Machine-learning estimates, not calculations

{"compound": "Mg2NF(101) [I41/amd] on top of Li2O(111) [Fm-3m]", "method": "ML-r²SCAN+rVV10", "separation work [J/m2]": 1}
{"compound": "SrTiO3(100) [Pm-3m] on top of NiCl2(0001) [R-3m]", "method": "ML-r²SCAN+rVV10", "separation work [J/m2]": 0.4}
{"compound": "ScSi(010) [Cmcm] on top of Ta3N5(001) [Cmcm]", "method": "ML-r²SCAN+rVV10", "remark": "this method failed a lab check: work of separation", "separation work [J/m2]": 2.5}
{"compound": "Co2FeAl(111) [Fm-3m] on top of YSi(111) [Cmcm]", "method": "ML-r²SCAN+rVV10", "separation work [J/m2]": 3.5}
{"compound": "YRh2(110) [Fd-3m] on top of Pb(111) [Fm-3m]", "method": "ML-r²SCAN+rVV10", "separation work [J/m2]": 2.4}
{"compound": "NbRu(101) [P4/mmm] on top of LiPd(10-10) [P-6m2]", "method": "ML-r²SCAN+rVV10", "separation work [J/m2]": 3.8}
{"compound": "Ti(0001) on YAlO3(100) (orthorhombic perovskite structure)", "method": "ML-r²SCAN+rVV10", "remark": "this method failed a lab check: a work of adhesion's change between two substrates", "ideal work of separation (W_sep) [J/m2]": 2.5}
{"compound": "CuAu(101) [P4/mmm] on top of HfH2(101) [I4/mmm]", "method": "ML-r²SCAN+rVV10", "separation work [J/m2]": 2.5}
{"compound": "P21212 Pd7Se4(010) on P42/mnm TiO2(101)", "method": "ML-r²SCAN+rVV10", "remark": "this method failed a lab check: work of separation", "separation work [J/m2]": 0.8}
{"compound": "WN(0001) [P-6m2] on top of Cu(110) [Fm-3m]", "method": "ML-r²SCAN+rVV10", "separation work [J/m2]": 4.5}
{"compound": "P63/mmc Os(0001) on Im-3m Nb(110)", "method": "ML-r²SCAN+rVV10", "separation work [J/m2]": 5.7}
{"compound": "Hf(0001) on AlPO4(10−12) (berlinite structure)", "method": "ML-r²SCAN+rVV10", "remark": "this method failed a lab check: a work of adhesion's change between two substrates", "ideal work of separation (W_sep) [J/m2]": 1.9}
{"compound": "P6/mmm ZrB2(0001) on Fm-3m Co(111)", "method": "ML-r²SCAN+rVV10", "separation work [J/m2]": 5}
{"compound": "Ba(110) in contact with FeB-structured ZrSi(111)", "method": "ML-r²SCAN+rVV10", "remark": "this method has passed no lab check, and failed one on pairs that react", "ideal work of separation (W_sep) [J/m2]": 1.5}
{"compound": "Fd-3m SrPd2(100) on Pnma CoB(110)", "method": "ML-r²SCAN+rVV10", "separation work [J/m2]": 2.9}
{"compound": "Sm2O2S(0001) [P-3m1] on top of Y2Si2O7(110) [C2/m]", "method": "ML-r²SCAN+rVV10", "separation work [J/m2]": 1.7}
{"compound": "Fm-3m Fe3Si(111) on C2/m TaAs2(10-1)", "method": "ML-r²SCAN+rVV10", "separation work [J/m2]": 2.7}
{"compound": "PbTiO3(110) [Pm-3m] on top of Si(100) [Fd-3m]", "method": "ML-r²SCAN+rVV10", "separation work [J/m2]": 2.1}
{"compound": "Pnma YScO3(001) on Pm-3m KZnF3(110)", "method": "ML-r²SCAN+rVV10", "separation work [J/m2]": 2.3}
{"compound": "ScB12(110) [Fm-3m] on top of VRh3(110) [Pm-3m]", "method": "ML-r²SCAN+rVV10", "separation work [J/m2]": 5.3}
{"compound": "P63/mmc Nb2AlC(0001) on R-3m RbHoSe2(0001)", "method": "ML-r²SCAN+rVV10", "remark": "this method failed a lab check: work of separation", "separation work [J/m2]": 0.4}
{"compound": "FeNi(001) [P4/mmm] on top of NiAl(110) [Pm-3m]", "method": "ML-r²SCAN+rVV10", "separation work [J/m2]": 3.7}
{"compound": "Cmcm ZrSi(111) on F-43m SiC(110)", "method": "ML-r²SCAN+rVV10", "remark": "this method failed a lab check: work of separation", "separation work [J/m2]": 2.6}
{"compound": "P-4m2 AlGaAs2(100) [zincblende (110)] on Pna21 MgSiN2(010)", "method": "ML-r²SCAN+rVV10", "separation work [J/m2]": 1}
{"compound": "LiGa(111) [Fd-3m] on top of MgTe(10-10) [P63mc]", "method": "ML-r²SCAN+rVV10", "remark": "this method failed a lab check: work of separation", "separation work [J/m2]": 0.7}
{"compound": "Sr(0001) [P63/mmc] on top of TiGe2(010) [Fddd]", "method": "ML-r²SCAN+rVV10", "separation work [J/m2]": 1.7}
{"compound": "LiC(011) [Immm] on top of ZnS(100) [F-43m]", "method": "ML-r²SCAN+rVV10", "separation work [J/m2]": 0.8}
{"compound": "P213 RhSi(110) on Fm-3m Mg2Si(110)", "method": "ML-r²SCAN+rVV10", "remark": "this method failed a lab check: work of separation", "separation work [J/m2]": 2.2}
{"compound": "P-6m2 MoC(10-10) on P63/mmc Re(10-10)", "method": "ML-r²SCAN+rVV10", "separation work [J/m2]": 5.6}
{"compound": "Pd3Te2(021) [Cmcm] on top of SrPd5(10-10) [P6/mmm]", "method": "ML-r²SCAN+rVV10", "separation work [J/m2]": 2.5}
{"compound": "Ca3WO6(010) [P21/c] on top of Bi2SiO5(110) [Cmc21]", "method": "ML-r²SCAN+rVV10", "separation work [J/m2]": 1.5}
{"compound": "Sr3GaN3(0001) [P63/m] on top of C(111) [Fd-3m]", "method": "ML-r²SCAN+rVV10", "separation work [J/m2]": 2.7}